The following values are all machine-learning estimates of the named functional's results, rather than calculations or measurements. Some random noise has been added.

As for Y (0001) bonded to Mo-terminated Mo2B (001) with O at a dose of 1.1e15 cm^-2 in between (remark: not checked against measurements), the relaxed film-substrate work of separation with surrogate DFT-r2SCAN comes out at 1.24 J/m2.
Going by surrogate r2SCAN+rVV10, the impurity-modified work of separation for W (110)/HfC (001) with H at 5.8 atoms per nm² between film and substrate (remark: this method has passed no lab check, and failed one on pairs that react) should be 2.7 J/m2.
Here the work of separation (relaxed separated slabs minus the joined interface, per unit area, with the impurity on its preferred side) for the La (111)-on-Al-terminated Ti3AlC2 (0001) interface carrying S at an areal density of 6.6 nm^-2 (remark: this method has passed no lab check, and failed one on pairs that react) is given by surrogate r2SCAN+rVV10 as 1.2 J/m2.
For Co (0001) on Sn-terminated SrSnO3 (010) with Zr impurities at 1.3e15 cm⁻² where the two meet (remark: this method failed a lab check: a work of adhesion's change between two substrates), the surrogate r2SCAN+rVV10 relaxed film-substrate work of separation is about 4.5 J/m2.
In this work, the work of separation (relaxed, with the impurity staying on whichever surface gives the lower energy) for an interface holding a sheet density of 6.0e14 C atoms per cm² between Au (111) and B-terminated NbB2 (0001) (remark: not checked against measurements) at the surrogate DFT-r2SCAN level is 0.2 J/m2.
For reference, the surrogate r2SCAN+rVV10 work of adhesion (energy per area to part the interface into relaxed surfaces, leaving the impurity where the energy is lower) for Al (111) on Li2O (111) with H at an areal density of 4.8 nm^-2 trapped beneath the film (remark: this method failed a lab check: a work of adhesion's change between two substrates) is about 0.61 J/m2.
